Approximate values: calculated results with some random noise added.

We report the approximate PBE0 metastable (+1/0) thermodynamic transition level above the valence band edge for the fluorine-tantalum pair (F_O–Ta_Hf) in HfZrO4 (Pc, #7, ordered arrangement of the alloy atoms) as about 5.06 eV.
The metastable (+1/0) thermodynamic transition level above the valence band edge that approximate HSE06 assigns to B on Be's site in wurtzite BeO (P63mc) is 7.9 eV.
Using approximate HSE06, we find that the metastable (+1/0) thermodynamic transition level above the valence band edge for the tin-hydrogen pair (Sn_Ge–H_i) in zinc-blende SiGe (ordered arrangement of the alloy atoms) (remark: Sn_Ge–H_i(+1) can rearrange into a lower defect) is 0.65 eV.
The metastable (+1/0) thermodynamic transition level above the valence band edge obtained with approximate HSE06 for N on O's site next to N on O's site in anatase TiO2 (I41/amd) (remark: a level of N_O–N_O may be missing) is about 3.33 eV.
At the approximate HSE06 level, the metastable (+2/+1) thermodynamic transition level above the valence band edge for N on O's site in InGaZnO4 (P2/m, an ordered alloy) is about 1.57 eV.
According to approximate r2SCAN, the metastable (−1/−2) thermodynamic transition level above the valence band edge for the germanium-hydrogen pair (Ge_Y–H_i) in cubic Y2O3 (Ia-3, #206) equals about 2.9 eV.
This section concerns the nitrogen-copper pair (N_O–Cu_i) in α-Al2O3 (remark: the host may rearrange around N_O–Cu_i(-2)), whose metastable (−1/−2) thermodynamic transition level above the valence band edge in approximate HSE06 is 6.95 eV.
Property: metastable (+4/+3) thermodynamic transition level above the valence band edge; system: the sulfur-silicon pair (S_O–Si_Hf) in baddeleyite-type HfO2 (remark: S_O–Si_Hf(+4) has rearranged away from the named sites; a level of S_O–Si_Hf may be missing); approximate r2SCAN value: about 2.6 eV.
The predicted metastable (−1/−2) thermodynamic transition level above the valence band edge for the magnesium-fluorine pair (Mg_Hf–F_i) in monoclinic HfO2 (remark: Mg_Hf–F_i(-1) can rearrange into a lower defect; Mg_Hf–F_i can rearrange into a lower defect), using approximate HSE06, is 2.55 eV.
As for the nitrogen-hydrogen pair (N_O–H_i) in hexagonal La2O3, the metastable (+4/+3) thermodynamic transition level above the valence band edge with approximate r2SCAN comes out at 0.40 eV.
Going by approximate HSE06, the metastable (−2/−3) thermodynamic transition level above the valence band edge for the oxygen-oxygen pair (O_i–O_i) in HfO2 (Pca21, #29) should be about 2.30 eV.
Here the metastable (−1/−2) thermodynamic transition level above the valence band edge for the carbon-hydrogen pair (C_N–H_i) in c-BN is given by approximate r2SCAN as 4.38 eV.
Based on approximate HSE06, the metastable (−1/−2) thermodynamic transition level above the valence band edge for the nitrogen-nitrogen pair (N_O–N_O) in monoclinic ZrO2 (P21/c, #14) is estimated at about 2.06 eV.
Within the approximate r2SCAN approximation, the metastable (+6/+5) thermodynamic transition level above the valence band edge for the carbon-vacancy pair (C_O–V_O) in bixbyite In2O3 (Ia-3, #206) (remark: C_O–v_O(+6) may not be converged) takes the value 1.20 eV.
The value we adopt for the approximate HSE06 metastable (0/−1) thermodynamic transition level above the valence band edge of substitutional fluorine on the oxygen site in cubic Y2O3 (Ia-3, #206) is about 5.2 eV.
Note that the approximate r2SCAN metastable (−1/−2) thermodynamic transition level above the valence band edge for interstitial O next to interstitial O in cubic Y2O3 (Ia-3) is 1.25 eV.
Next is the carbon-carbon pair (C_O–C_O) in monoclinic Ga2O3, where approximate HSE06 puts the metastable (0/−1) thermodynamic transition level above the valence band edge at about 3.1 eV.
